ML-r2SCANh predicts that Mg2GeSiN4 (Pmn21) has a static dielectric constant of 8.

ML-r2SCAN meta-GGA predicts that KLi2Al3Ge3 (P63/mmc, No. 194) has a bulk modulus of 43 GPa.

ML-r2SCAN meta-GGA gives the (10-11) surface of ScHfCuAl3 (R3m) a work function of 3.8 eV.

ML-HSE06 hybrid DFT gives a hydrogen interstitial (H_i) in SiC (P3m1, No. 156) (remark: further charges may be stable) a transition level above valence band (+1/0) of 2.1 eV.

ML-HSE06+SOC predicts that InP/Al0.1875Ga0.8125Sb on GaSb(001) (remark: this method failed a lab check) has a hole barrier from the first layer into the second of -0.7 eV.

ML-r2SCAN meta-GGA gives the (120) surface of Zr6CoRh2 (Amm2) a surface energy of 1.8 J/m2.

ML-r2SCAN+U predicts that Sc3O2F5(011) (Pnma, No. 62) has an ionization potential of 7.9 eV.

ML-r2SCAN with HSE06 band edges predicts that a fluorine dopant on an oxygen site (F_O) in Ag2SO4 (Fddd, No. 70) (optimal growth conditions for forming the defect) (remark: further charges may be stable) has a formation energy with Fermi level in mid gap of 1.3 eV.

ML-r2SCAN+rVV10 gives amorphous As70Sn16Mg9Ga5 oxide (remark: a learned potential made the glass) a formation energy of -1.7 eV/atom.

ML-r2SCAN meta-GGA gives CaCd2Bi6O12 (Fddd) an estimated band gap of 1.6 eV.

ML-r2SCAN with HSE06's shift gives Mg0.05Te0.38Se0.57 glass (remark: a learned potential made the glass; this method failed a lab check) an estimated Tauc gap of 0.8 eV.

ML-HSE06 hybrid DFT gives Li on Cd's site in Cd2GeSiN4 (I-4) (remark: further charges may be stable) a transition level above valence band (0/-1) of 0.5 eV.